A fitted model's guesses for real and hypothetical materials (not calculations):

Formula, Space group, Case, Theory, Remark, Result
Ta2La2Li, #139, -, ML-r²SCAN, -, predicted energy gap 0.00 eV
"interface between crystalline MoAlC2 and amorphous HfO2, with 4.5 interfacial O atoms per nm²", -, -, ML-r²SCAN, a learned potential made the glass; this method failed a lab check, effective work function 4.02 eV
La4AsP2S, #74, -, ML-r²SCAN+rVV10, -, ωp 3.40 eV
MgNiMnF6, #163, -, ML-r²SCAN+U, -, formation energy per atom -3.03 eV atom⁻¹
TiCoP, #62, -, ML-r²SCAN, -, ωp 1.04 eV
U8Ga24Ag4Rh3, P-1, -, ML-r²SCAN, -, predicted energy gap 0.00 eV
Ca3Ga2As4, C2/c, "(10-1) surface, from the bulk band edges", ML-HSE06, -, ionization energy 3.84 eV
ZnLa2O4, C2/c, O vacancy, ML-DD-RSH-CAM, further charges may be stable, (+/0) CTL above the VBM 4.36 eV
interface between LaTl and amorphous HfO2, -, -, ML-r²SCAN, a learned potential made the glass; this method failed a lab check, effective work function 3.31 eV
Hf3Zr3O10Te2(201), #7, -, ML-r²SCAN+rVV10, -, E_surf 1.25 J/m²
Ca3Al2In4Cu6O18, C2/c, temperature: 300, ML-r²SCAN, -, "directionally averaged lattice thermal conductivity κl at 300 K for a monoisotopic composition (Peierls–Boltzmann equation, r2SCAN) 2.90 W/mK"
orthorhombic W2C(010) contact to rhombohedral CdCN2(01-12), -, -, ML-r²SCAN+rVV10 with HSE06 band edges, this method failed a lab check, n-type Schottky barrier height 1.70 eV
zirconium (Zr), #191, dilute Au solute, ML-r²SCAN, -, enthalpy of dissolution of the solute from its elemental form -0.76 eV
Cd2Si2Sb3P, C2, -, ML-r²SCAN, -, G-modulus 28.8 GPa
Ra3Cr4H6Se2O18, #1, -, ML-r²SCAN and r²SCAN+rVV10, -, total (electronic + ionic) dielectric constant 9.3
In3Pd2Pt18Au, #123, -, ML-r²SCAN, -, ωp 4.43 eV